Estimates, from a fitted model

For each compound: ML-estimated band gap [electronvolts]; ML-estimated bulk modulus [GPa]; ML-estimated highest optical mode frequency [cm⁻¹]; ML-estimated characteristic Debye temperature [K]; ML-estimated volume per atom [Å³ per atom]
Si0.6Ge0.4C | 2.70 215 880 909 10.98
Ga$_2$Se$_{0.8}$Te$_{2.2}$ (F$\bar{4}$3m, #216) | 1.16 36.9 260 207 29.4
Rb$_2$ZrCu$_2$S$_4$ | 2.31 35.9 380 251 23.5
LiGeAs | 0.88 40.5 370 304 19.89
C$_5$Cd$_{0.97}$H$_5$IMn$_{0.03}$N$_6$O (P2$_1$/c, #14) | 3.41 12.5 3300 206 14.01
Ba$_{0.85}$Sr$_{0.15}$S | 3.68 47.7 220 247 31.6
Pb2.82Sr0.18P2S8 | 2.39 30.2 600 194 24.0
Sc$_2$NiO$_4$ | 3.36 179 690 555 11.28
La$_4$CaCl$_8$N$_2$ | 4.20 48.6 460 250 24.3
Sr2YTlCu2O7 | 1.48 105 620 378 13.44
ScN$_{0.98}$O$_{0.02}$ | 1.24 224 370 844 11.22
Al$_{0.77}$In$_{0.23}$As$_{0.8}$Sb$_{0.2}$ | 1.70 67 370 320 25.0
Pr$_6$Mo$_{0.2}$W$_{0.8}$O$_{12}$ | 3.19 130 750 375 15.23
Li0.7Na0.3NbY0.0076O3 | 3.64 117 880 522 11.11
SnHgS3 | 1.82 40.6 330 189 23.1
K$_2$Cd(SO$_3$)$_2$ | 5.28 37.5 1000 304 15.63
PCl4.75Br0.25 | 3.62 7.8 590 154 28.2
Sr0.04Ba1.772H2.618I | 3.05 25.8 880 204 24.2
Na2Mg5As4O16 | 5.36 89 940 548 11.50
Ca$_2$GeBi$_4$Te$_4$Se$_6$ | 0.38 39.4 210 173 29.2
Lu(GaSe$_2$)$_3$ | 2.23 43.7 290 219 24.9
CuBi(FSe3)2 | 1.16 28.1 380 173 23.3
RbPbBr$_{1.3}$Cl$_{1.7}$ | 2.90 18.5 180 136 33.4
GaP0.99Se0.01 | 2.28 86 370 439 20.3